# Learned estimates of DFT results for known or invented materials

With ML-r²SCAN, we obtain for BaHoSi12 (Fm-3m) a R(633 nm) of 39.7 %.

With ML-r2SCAN shifted to the HSE06 gap, we obtain for orthorhombic CaLa₂W₃O₁₃ (Pmna, #53) a long-wavelength Δn of 0.052.

Calculations on orthorhombic KBaNiO₃ (Cmce, #64) with ML-r2SCAN+U yield an estimated rate of change of the minimum vertical gap with the natural logarithm of volume of 0.37 eV.

Calculations on the Sr₅Ge₃/CdS(0001) interface with ML-r2SCAN with HSE06 band edges (remark: this method failed a lab check) yield a hole Schottky barrier of 2.43 eV.

Calculations on tetragonal KMn₈O₁₆ (P4/n, #85) with ML-r²SCAN yield a vibrational contribution to the free energy at 50 K of 77.5 meV atom⁻¹.

With ML-r2SCAN shifted to the HSE06 gap + SOC, we obtain for GeMgSi2O6 (C2/c) a refractive index at 589 nm of 1.80.

Calculations on monoclinic Na₃La₂YGe₂S₁₀ (C2/m, #12) with ML-r²SCAN yield a magnetization M of 0.000 μB per atom.

With ML-r²SCAN, we obtain for cubic SrNiF₄ (P4̄3m, #215) (at 300 K) a median speed of heat-carrying phonons of 2.47 km s⁻¹.

With ML-r²SCAN, we obtain for hexagonal Cd₂InGaO₅ (P6₃/mmc, #194) (at 300 K) a 4ph percentage of the scattering rate of heat-carrying modes of 7.7.

Calculations on orthorhombic Al₂NbIrGa₄ (Amm2, #38) with ML-r²SCAN yield an ε_2^inter(0.5 eV) of 30.3.

With ML-r²SCAN, we obtain for monoclinic Sc₆BiAs₂Sb₃ (C2/m, #12) a max. plasma freq. of 2.66 eV.

With ML-r²SCAN, we obtain for monoclinic CoRh₂In₆ (C2/m, #12) a 12 component of the elastic stiffness tensor in Voigt notation of 70 GPa.

With ML-r²SCAN, we obtain for LaVO4 (I41/amd) a polaron effective mass m*_p (electron) of 2.40 m0.

With ML-r2SCAN+rVV10 shifted to the HSE06 gap, we obtain for Sn3I3Cl3O11F2 (P1) a birefringence (λ = 589 nm) of 0.190.

With ML-r²SCAN, we obtain for the neutral Cu vacancy in cubic ScCuAgCa (F4̄3m, #216) a M_tot(with vacancy) − M_tot(pristine) of 0.002 Bohr magnetons.

Calculations on orthorhombic Tc₄AuC₂ (Cmcm, #63) with ML-r²SCAN yield a resistivity × MFP, worst axis of 28.4 ×10⁻¹⁶ Ω m².

With ML-r²SCAN, we obtain for triclinic C₁₁H₁₁PSe₄ (P1̄, #2) a r2SCAN-calculated gap in the absence of spin-orbit effects of 1.71 eV.

Calculations on orthorhombic Ca₂Co(CTe)₂ (Ibam, #72) with ML-r²SCAN yield a transport spin polarization of 17 %.

With ML-r2SCAN + SOC, we obtain for hexagonal La₃AlTiTe₇ (P6₃, #173) a conduction-band spin splitting Δ_c of 1.4 meV.

With ML-r²SCAN, we obtain for the (11-20) surface of LuAgO2 (P63/mmc) an occupied surface-state level above the bulk VBM of 0.196 eV.

Calculations on the neutral Y vacancy in tetragonal Y₂Zn₂In (P4/mbm, #127) (Y-rich) with ML-r²SCAN yield an unrelaxed E_form of 3.01 eV.

With ML-r2SCAN+rVV10 shifted to the HSE06 gap, we obtain for triclinic C₅H₁₂Au₃Cu₂N (P1̄, #2) a V_d of 8.9.

With ML-r²SCAN, we obtain for KY5ErLu11O26 (Pbcm) (at 300 K) a lattice thermal diffusivity α_L of 1.97 mm²/s.

With ML-r2SCAN+rVV10, against HSE06's band edges, we obtain for Br replacing S in hexagonal WS₂ (P6₃/mmc, #194) a depth of the defect's deepest level from the nearer band edge of 0.395 eV.

Calculations on Dy3RuO6 (Pca21) (at 300 K) with ML-r²SCAN yield a 4ph percentage of the scattering rate of heat-carrying modes of 5.25.

With ML-r²SCAN, we obtain for Pt2Zn (Pnma) a resistivity × MFP, worst axis of 20.7 ×10⁻¹⁶ Ω m².

With ML-r²SCAN, we obtain for tetragonal Sc₄Ru₃Au (P4/mmm, #123) a R(550 nm) of 45.3 %.

With ML-r²SCAN, we obtain for tetragonal HfTaNb₂ (P4/mmm, #123) a calculated density of 12.0 g/cm³.

Calculations on tetragonal La₂Ir₄GeAs₃ (P4̄m2, #115) with ML-r²SCAN yield an optical absorption per unit volume of a small spherical particle in water between 400 and 700 nm of 14.2 μm²/μm³.

Calculations on cubic Ca₃SnS (Pm3̄m, #221) (at 300 K) with ML-r²SCAN yield a phononic part of the thermal conductivity of 2.89 W/mK.

With ML-r²SCAN, we obtain for the (14-50) surface of In3ScO6 (R-3) (from the bulk band edges) an electron affinity of 3.82 eV.

With ML-r²SCAN, we obtain for tetragonal Zr₅PtZn₄ (P4/mmm, #123) an optical absorption per unit volume of a small spherical particle in water between 400 and 700 nm of 15.3 μm²/μm³.